Machine-learning estimates, not calculations

1. TaN(10-10) [P-6m2] covered by PtSn2(110) [Fm-3m]: ML-r2SCAN+rVV10 work of separation W_sep 0.78 J m⁻²
2. MoP(0001) [P-6m2] covered by Sb(0001) [R-3m]: ML-r2SCAN+rVV10 work of separation W_sep 2.53 J m⁻²
3. YGe3(010) [Cmcm] covered by ZrW2(111) [Fd-3m]: ML-r2SCAN+rVV10 work of separation W_sep 4.47 J m⁻²
4. TiAl(001) [P4/mmm] covered by Ir3Si(101) [I4/mcm]: ML-r2SCAN+rVV10 work of separation W_sep 5.86 J m⁻²
5. NiSb2(010) [Pnnm] covered by HoS(100) [Fm-3m]: ML-r2SCAN+rVV10 work of separation W_sep 1.18 J m⁻²
6. P63/mmc Be(0001) on P6/mmm YSi2(11-20): ML-r2SCAN+rVV10 work of separation W_sep 1.94 J m⁻²
7. Sr2Si(001) [Pnma] covered by TiAl3(112) [I4/mmm]: ML-r2SCAN+rVV10 (remark: this method failed a lab check: work of separation) work of separation W_sep 1.41 J m⁻²
8. interface between Al(001) and SnO2(100): ML-r2SCAN+rVV10 (remark: this method failed a lab check: a work of adhesion's change between two substrates) work of separation W_sep 2.73 J m⁻²
9. Ir2Si(010) [Pnma] covered by Nb2AlC(0001) [P63/mmc]: ML-r2SCAN+rVV10 work of separation W_sep 5.94 J m⁻²
10. interface between Zn(0001) and 4H-structured SiC(11−20): ML-r2SCAN+rVV10 (remark: this method failed its lab check) work of separation W_sep 1.71 J m⁻²
11. I4/mmm MoSi2(001) on P63/mmc Ti2InN(0001): ML-r2SCAN+rVV10 work of separation W_sep 4.7 J m⁻²
12. interface between Ga(010) and TaN-terminated tungsten carbide-structured TaN(10−11): ML-r2SCAN+rVV10 (remark: this method has passed no lab check, and failed one on pairs that react) work of separation W_sep 2.36 J m⁻²
13. P63/mmc Zr(0001) on P42/nmc HfO2(101): ML-r2SCAN+rVV10 (remark: this method failed a lab check: work of separation) work of separation W_sep 2.15 J m⁻²
14. NiSi(111) [Pnma] covered by Al(111) [Fm-3m]: ML-r2SCAN+rVV10 work of separation W_sep 3.06 J m⁻²
15. C(111) [Fd-3m] covered by ScB12(111) [Fm-3m]: ML-r2SCAN+rVV10 (remark: this method failed a lab check: work of separation) work of separation W_sep 7.05 J m⁻²
16. WN(10-10) [P-6m2] covered by Mo2B(101) [I4/mcm]: ML-r2SCAN+rVV10 work of separation W_sep 3.33 J m⁻²
17. interface between Al(111) and SrO(001): ML-r2SCAN+rVV10 (remark: this method failed a lab check: a work of adhesion's change between two substrates) work of separation W_sep 0.99 J m⁻²
18. Pbam Y4C5(010) on Pm-3m MgAu(110): ML-r2SCAN+rVV10 work of separation W_sep 1.82 J m⁻²
19. BaTiF6(01-12) [R-3m] covered by HfO2(110) [Fm-3m]: ML-r2SCAN+rVV10 work of separation W_sep 2.1 J m⁻²
20. Ag2BaSnS4(100) [I222] covered by Au(110) [Fm-3m]: ML-r2SCAN+rVV10 (remark: this method failed a lab check: work of separation) work of separation W_sep 0.94 J m⁻²
21. I4/m Ga2Te5(100) on R3m InSe(0001): ML-r2SCAN+rVV10 work of separation W_sep 0.19 J m⁻²
22. TiGe2(010) [Fddd] covered by CoB(001) [Pnma]: ML-r2SCAN+rVV10 work of separation W_sep 3.33 J m⁻²
23. P4/mbm YB4(100) on P-6m2 NbN(10-10): ML-r2SCAN+rVV10 work of separation W_sep 2.1 J m⁻²
24. LaTe(100) [Fm-3m] covered by HoMg(100) [Pm-3m]: ML-r2SCAN+rVV10 work of separation W_sep 1.3 J m⁻²
25. SnS(100) [Pnma] covered by FeCo(110) [Pm-3m]: ML-r2SCAN+rVV10 (remark: this method failed a lab check: work of separation) work of separation W_sep 1.69 J m⁻²
26. Sr2Si(100) [Pnma] covered by Na2HgO2(001) [I4/mmm]: ML-r2SCAN+rVV10 work of separation W_sep 0.8 J m⁻²
27. Ti2GaN(0001) [P63/mmc] covered by HfTe5(021) [Cmcm]: ML-r2SCAN+rVV10 work of separation W_sep 2.47 J m⁻²
28. Ag2GeS3(110) [Cmc21] covered by MoTe2(001) [P21/m]: ML-r2SCAN+rVV10 (remark: this method failed a lab check: work of separation) work of separation W_sep 0.28 J m⁻²
29. BiTi8O7(010) [Cmmm] covered by Pt2Si3(0001) [P63/mmc]: ML-r2SCAN+rVV10 work of separation W_sep 1.82 J m⁻²
30. Os(0001) on YTaO4(010) (M′-fergusonite structure): ML-r2SCAN+rVV10 (remark: this method failed a lab check: a work of adhesion's change between two substrates) work of separation W_sep 0.88 J m⁻²
31. 4H SiC(0001)B on Fm-3m ZrO2(111): ML-r2SCAN+rVV10 work of separation W_sep 2.46 J m⁻²
32. CaI2(0001) [P-3m1] covered by CaS(100) [Fm-3m]: ML-r2SCAN+rVV10 work of separation W_sep 0.22 J m⁻²